Estimated by a model fitted to DFT

According to estimated HSE06, a complex of a Mn_Hf substitution and a vacant O site in monoclinic HfO2 has a stabilization energy of the pair in Mn_Hf(-2) + v_O(0) → Mn_Hf–v_O(-2) of 0.72 eV. According to estimated HSE06, hafnium migration by the interstitial mechanism in C in Fd-3m (diamond-cubic, charge +2) has a migration barrier of 2.98 eV. According to estimated HSE06, beryllium on the silicon site paired with hafnium replacing a silicon atom in β-Si3N4 (remark: shallow levels aren't counted) has a thermodynamic charge transition level (0/-1) from the valence band of 0.86 eV. At the surrogate HSE06 level, Zr on Zn's site next to interstitial F in crystalline InGaZnO4, with Ga and Zn ordered in rows shows an association energy for Zr_Zn(+2) + F_i(-1) → Zr_Zn–F_i(+1) of 1.07 eV. According to estimated HSE06, a Nb_Zr substitution beside Be in place of one Zr atom in monoclinic ZrO2 in P21/c has a charge-conserving binding energy for Be_Zr(+1) + Nb_Zr(+1) → Be_Zr–Nb_Zr(+2) of 0.13 eV. According to ML-predicted HSE06, a Co interstitial beside S in place of one As atom in zinc-blende BAs (remark: shallow levels aren't counted) has a +1/0 level below the conduction band minimum of 0.65 eV. According to ML-HSE06, a complex of substitutional In on the Al sublattice and a N interstitial in 2H-AlN has a complex binding energy for total charge 0 of -0.12 eV. At the estimated HSE level, a complex of an interstitial vanadium atom and an As atom occupying a Se lattice site in 2H-WSe2 in No. 194 shows a pair binding energy (As_{Se}[-1] + vanadium_{i}[+2] -> (As_{Se}-vanadium_{i})[+1], positive = bound) of 1.01 eV. According to surrogate HSE06, Sn on the Zn sublattice and Te at a site normally held by O on neighbouring sites in wurtzite ZnO in P63mc has a charge-conserving binding energy for Sn_Zn(+2) + Te_O(0) → Sn_Zn–Te_O(+2) of 0.09 eV. According to estimated HSE06, F replacing an O atom paired with a Co atom at an interstitial site in wurtzite BeO in P63mc (remark: shallow levels aren't counted) has a thermodynamic charge transition level (+1/0) from the valence band of 6.16 eV. According to ML-predicted HSE06, a nearest-neighbor pair of interstitial Co and substitutional Ta on the Ga sublattice in β-Ga2O3 has a binding energy (Fermi level at the host's own trapped hole's level) of -1.54 eV. According to surrogate r2SCAN, migration of interstitial Mn in Cu2O in Pn-3m (cuprite, charge 0) has an activation energy for migration of 0.28 eV. At the ML-predicted HSE06 level, hafnium on the germanium site paired with nickel substituting for germanium in alpha-quartz GeO2 shows an energy released by the reaction Hf_Ge(0) + Ni_Ge(+1) → Hf_Ge–Ni_Ge(+1) of 0.49 eV. According to ML-predicted r2SCAN, C on W moving with a neighbouring V_W in W (bcc) has a migration barrier of 1.86 eV. At the ML-predicted HSE06 level, a single Te atom replacing O immediately neighbouring As on the Sr sublattice in tetragonal SrTiO3 in I4/mcm shows a binding energy (positive if they attract) (between neutral defects) of 0.85 eV. At the ML-HSE06 level, Cd on the Ce site next to interstitial Cr in ceria (CeO2) in Fm-3m (remark: shallow levels aren't counted) shows a location of ε(-1/-2) above the valence band edge of 3.41 eV.